Approximate values: calculated results with some random noise added.

For a ScAs contact to Ge(111) (remark: this method failed its lab check), the hole barrier at the approximate r2SCAN with HSE06 band edges level of theory is about 0.30 eV.
What does approximate r2SCAN with hybrid band edges give for the hole barrier of Y₀.₉Hf₀.₁O₁.₅₅/SiGe₃ (remark: a learned potential made the glass; this method failed its lab check)? 2.56 eV.
With exchange and correlation described by approximate r2SCAN with hybrid band edges, the hole barrier for B₀.₉Hf₀.₁O₀.₉₄N₀.₄/4H-SiC (remark: a learned potential made the glass) is 1.53 eV.
Using approximate r2SCAN with HSE06 band edges, we find that the hole barrier for a Lu₃Si₅ contact to F-terminated diamond(111) (remark: this method failed its lab check) is about 4.1 eV.
If approximate r2SCAN with HSE06 band edges is used for a Sc₂Pt contact to ZnS(001) (remark: this method failed its lab check), the resulting hole barrier is about 2.72 eV.
The entry for a LaPt₅ contact to InAlAs₂(001) (remark: this method failed its lab check) records the approximate r2SCAN with HSE06 band edges hole barrier as about 1.03 eV.
Within approximate r2SCAN with HSE06 band edges, the hole barrier for a Zr₅Si₃ contact to GaN(0001) (remark: this method failed its lab check) comes to 3.3 eV.
With the approximate r2SCAN+rVV10 with HSE06 band edges functional, the hole barrier for a Cu₃Al(001) contact to tetragonal BaTiO₃(100) (remark: this method failed a lab check: a barrier's change between two metals on one substrate) works out to 2.96 eV.
Going by approximate r2SCAN+rVV10 with HSE06 band edges, the hole barrier for a Ni(110) contact to tetragonal GeO₂(100) (remark: this method failed a lab check: a barrier's change between two metals on one substrate) should be 2.7 eV.
Next is the Al₂O₃/largely disordered Au₃Zr interface, with 2 interfacial O atoms per nm² (remark: a learned potential made the glass; doubtful), where approximate r2SCAN with HSE06 band edges puts the hole barrier at 4.59 eV.
Our approximate r2SCAN with HSE06 band edges estimate of the hole barrier for a HfNi₂Si₂ contact to ZnS(001) (remark: this method failed its lab check) is about 2.2 eV.
The approximate r2SCAN with HSE06 band edges functional places the hole barrier for the HfO₂/crystalline HfW interface, with 2 interfacial O atoms per nm² (remark: a learned potential made the glass; doubtful) at 4.1 eV.
The approximate r2SCAN with HSE06 band edges result for the hole barrier of a TiCr₂ contact to GaAs(001) (remark: this method failed its lab check) is about 0.75 eV.
System: a Ru(101̄0) contact to cubic GeTe(100) (remark: this method failed a lab check: a barrier's change between two metals on one substrate); functional: approximate r2SCAN+rVV10 with HSE06 band edges; hole barrier: -0.14 eV.
With exchange and correlation described by approximate r2SCAN+rVV10 with HSE06 band edges, the hole barrier for a HfB₂(101̄1) contact to AgLaOS(001) (remark: this method failed a lab check: a barrier's change between two metals on one substrate) is 1.0 eV.
For the hole barrier of a Co₂MnSi(110) contact to Gd₂O₃(110) (remark: this method failed a lab check: a barrier's change between two metals on one substrate; 4f levels left out), approximate r2SCAN+rVV10 with HSE06 band edges yields about 3.36 eV.
